1. film of HfO$_{2}$ on AlGaAs$_{2}$: ML-r2SCAN with hybrid band edges (remark: a learned potential made the glass; this method failed a lab check) CBO (HfO$_{2}$ relative to AlGaAs$_{2}$) 1.33 eV
2. film of Hf$_{0.9}$Lu$_{0.1}$O$_{1.95}$ on 4H-SiC: ML-r2SCAN with hybrid band edges (remark: a learned potential made the glass; this method failed a lab check) CBO (Hf$_{0.9}$Lu$_{0.1}$O$_{1.95}$ relative to 4H-SiC) 0.83 eV
3. film of Al$_{0.7}$Dy$_{0.3}$O$_{1.5}$ on 4H-SiC: ML-r2SCAN with hybrid band edges (remark: a learned potential made the glass; this method failed a lab check; 4f levels left out) CBO (Al$_{0.7}$Dy$_{0.3}$O$_{1.5}$ relative to 4H-SiC) 0.83 eV
4. film of Pr$_{0.9}$Al$_{0.1}$O$_{0.91}$N$_{0.39}$ on Si: ML-r2SCAN with hybrid band edges (remark: a learned potential made the glass; this method failed a lab check; 4f levels left out) CBO (Pr$_{0.9}$Al$_{0.1}$O$_{0.91}$N$_{0.39}$ relative to Si) 0.89 eV
5. amorphous Nb0.6Dy0.4O2.1 on Si3Ge: ML-r2SCAN with hybrid band edges (remark: a learned potential made the glass; this method failed a lab check; 4f levels left out) CBO (Nb$_{0.6}$Dy$_{0.4}$O$_{2.1}$ relative to Si$_{3}$Ge) 0.74 eV
6. film of Nd$_{0.8}$Si$_{0.2}$O$_{1.37}$N$_{0.15}$ on GaN: ML-r2SCAN with hybrid band edges (remark: a learned potential made the glass; this method failed a lab check; 4f levels left out) CBO (Nd$_{0.8}$Si$_{0.2}$O$_{1.37}$N$_{0.15}$ relative to GaN) 1.73 eV
7. amorphous Ge0.6Nd0.4N1.2 on GaN: ML-r2SCAN with hybrid band edges (remark: a learned potential made the glass; this method failed a lab check; 4f levels left out) CBO (Ge$_{0.6}$Nd$_{0.4}$N$_{1.2}$ relative to GaN) 0.42 eV
8. film of Sr$_{0.6}$Hf$_{0.4}$O$_{1.4}$ on 4H-SiC: ML-r2SCAN with hybrid band edges (remark: a learned potential made the glass; this method failed a lab check) CBO (Sr$_{0.6}$Hf$_{0.4}$O$_{1.4}$ relative to 4H-SiC) 0.00 eV
9. film of Hf$_{0.8}$P$_{0.2}$O$_{1.3}$ on Si: ML-r2SCAN with hybrid band edges (remark: a learned potential made the glass; this method failed a lab check) CBO (Hf$_{0.8}$P$_{0.2}$O$_{1.3}$ relative to Si) 1.51 eV
10. film of DyNdO$_{3}$ on GaN: ML-r2SCAN with hybrid band edges (remark: a learned potential made the glass; this method failed a lab check; 4f levels left out) CBO (DyNdO$_{3}$ relative to GaN) 1.34 eV
11. film of Si$_{0.7}$Cd$_{0.3}$O$_{1.7}$ on SiGe$_{3}$: ML-r2SCAN with hybrid band edges (remark: a learned potential made the glass; this method failed a lab check) CBO (Si$_{0.7}$Cd$_{0.3}$O$_{1.7}$ relative to SiGe$_{3}$) 1.72 eV
12. film of Nd$_{0.7}$Al$_{0.3}$O$_{1.09}$N$_{0.27}$ on GaSb: ML-r2SCAN with hybrid band edges (remark: a learned potential made the glass; this method failed a lab check; 4f levels left out) CBO (Nd$_{0.7}$Al$_{0.3}$O$_{1.09}$N$_{0.27}$ relative to GaSb) 1.84 eV
13. film of Zr$_{0.7}$B$_{0.3}$Te$_{1.35}$N$_{0.34}$ on GaN: ML-r2SCAN with hybrid band edges (remark: a learned potential made the glass; this method failed a lab check) CBO (Zr$_{0.7}$B$_{0.3}$Te$_{1.35}$N$_{0.34}$ relative to GaN) 0.87 eV
14. film of Al$_{0.9}$Nb$_{0.1}$O$_{1.6}$ on Si: ML-r2SCAN with hybrid band edges, after melting in r2SCAN (remark: this method failed a lab check) CBO (Al$_{0.9}$Nb$_{0.1}$O$_{1.6}$ relative to Si) 1.20 eV
15. film of Al$_{0.5}$B$_{0.5}$O$_{0.33}$N$_{0.78}$ on 4H-SiC: ML-r2SCAN with hybrid band edges (remark: a learned potential made the glass; this method failed a lab check) CBO (Al$_{0.5}$B$_{0.5}$O$_{0.33}$N$_{0.78}$ relative to 4H-SiC) 1.28 eV
16. film of Y$_{0.7}$Mg$_{0.3}$O$_{1.16}$N$_{0.13}$ on Si: ML-r2SCAN with hybrid band edges (remark: a learned potential made the glass; this method failed a lab check) CBO (Y$_{0.7}$Mg$_{0.3}$O$_{1.16}$N$_{0.13}$ relative to Si) 1.44 eV
17. film of Hf$_{0.7}$Sc$_{0.3}$S$_{1.35}$N$_{0.34}$ on GaN: ML-r2SCAN with hybrid band edges (remark: a learned potential made the glass; this method failed a lab check) CBO (Hf$_{0.7}$Sc$_{0.3}$S$_{1.35}$N$_{0.34}$ relative to GaN) 0.81 eV
18. film of Er$_{2}$Ti$_{2}$O$_{7}$ on GaN: ML-r2SCAN with hybrid band edges (remark: a learned potential made the glass; this method failed a lab check; 4f levels left out) CBO (Er$_{2}$Ti$_{2}$O$_{7}$ relative to GaN) 1.03 eV
19. film of Gd$_{0.9}$Sc$_{0.1}$O$_{1.5}$ on AlGaAs$_{2}$: ML-r2SCAN with hybrid band edges (remark: a learned potential made the glass; this method failed a lab check) CBO (Gd$_{0.9}$Sc$_{0.1}$O$_{1.5}$ relative to AlGaAs$_{2}$) 1.10 eV
20. film of Al$_{0.8}$Ga$_{0.2}$O$_{1.29}$N$_{0.14}$ on 4H-SiC: ML-r2SCAN with hybrid band edges (remark: a learned potential made the glass; this method failed a lab check) CBO (Al$_{0.8}$Ga$_{0.2}$O$_{1.29}$N$_{0.14}$ relative to 4H-SiC) 0.26 eV
21. film of Si$_{0.9}$Hf$_{0.1}$O$_{2}$ on 1L MoS$_{2}$: ML-r2SCAN with hybrid band edges (remark: a learned potential made the glass; this method failed a lab check) CBO (Si$_{0.9}$Hf$_{0.1}$O$_{2}$ relative to MoS$_{2}$) 3.13 eV
22. film of Dy$_{0.7}$La$_{0.3}$O$_{1.5}$ on GaN: ML-r2SCAN with hybrid band edges (remark: a learned potential made the glass; this method failed a lab check; 4f levels left out) CBO (Dy$_{0.7}$La$_{0.3}$O$_{1.5}$ relative to GaN) 1.45 eV
23. film of Mg$_{2}$Sc$_{2}$O$_{5}$ on In$_{2}$AsP: ML-r2SCAN with hybrid band edges (remark: a learned potential made the glass; this method failed a lab check) CBO (Mg$_{2}$Sc$_{2}$O$_{5}$ relative to In$_{2}$AsP) 2.90 eV
24. film of B$_{0.8}$Sr$_{0.2}$O$_{1.4}$ on InAs: ML-r2SCAN with hybrid band edges (remark: a learned potential made the glass; this method failed a lab check) CBO (B$_{0.8}$Sr$_{0.2}$O$_{1.4}$ relative to InAs) 4.65 eV
25. film of Al$_{0.7}$Mg$_{0.3}$O$_{1.35}$ on GaP: ML-r2SCAN with hybrid band edges (remark: a learned potential made the glass; this method failed a lab check) CBO (Al$_{0.7}$Mg$_{0.3}$O$_{1.35}$ relative to GaP) 1.61 eV
26. amorphous Ti0.8Zn0.2O1.8 on SiGe: ML-r2SCAN with hybrid band edges (remark: a learned potential made the glass; this method failed a lab check) CBO (Ti$_{0.8}$Zn$_{0.2}$O$_{1.8}$ relative to SiGe) 0.62 eV
27. amorphous Tb1O0.91N0.39 on GaN: ML-r2SCAN with hybrid band edges (remark: a learned potential made the glass; this method failed a lab check; 4f levels left out) CBO (Tb$_{1}$O$_{0.91}$N$_{0.39}$ relative to GaN) 0.71 eV
28. film of Nb$_{0.9}$Ti$_{0.1}$O$_{2.45}$ on 4H-SiC: ML-r2SCAN with hybrid band edges (remark: a learned potential made the glass; this method failed a lab check) CBO (Nb$_{0.9}$Ti$_{0.1}$O$_{2.45}$ relative to 4H-SiC) -0.20 eV
29. amorphous Sm0.7Ca0.3O1.35 on SiGe: ML-r2SCAN with hybrid band edges (remark: a learned potential made the glass; this method failed a lab check; 4f levels left out) CBO (Sm$_{0.7}$Ca$_{0.3}$O$_{1.35}$ relative to SiGe) 1.73 eV
30. amorphous Zr0.8Dy0.2O1.9 on 4H-SiC: ML-r2SCAN with hybrid band edges (remark: a learned potential made the glass; this method failed a lab check; 4f levels left out) CBO (Zr$_{0.8}$Dy$_{0.2}$O$_{1.9}$ relative to 4H-SiC) 0.29 eV
31. film of Ge$_{0.9}$Nb$_{0.1}$O$_{2.05}$ on 4H-SiC: ML-r2SCAN with hybrid band edges (remark: a learned potential made the glass; this method failed a lab check) CBO (Ge$_{0.9}$Nb$_{0.1}$O$_{2.05}$ relative to 4H-SiC) 0.26 eV